These calculated values have been blurred a little, so none is exact.

We report the approximate r²SCAN free energy of segregation to grain boundaries for W-doped Cu at 400 K as about -0.2 eV.
With exchange and correlation described by approximate r²SCAN, the free energy of segregation to grain boundaries for Se-doped Ru at 550 K is about -1.4 eV.
The predicted free energy of segregation to grain boundaries for Sc-doped Pt at 500 K, using approximate r²SCAN, is -0.40 eV.
The free energy of segregation to grain boundaries for O-doped Pd at 750 K, according to approximate r²SCAN, is about -0.6 eV.
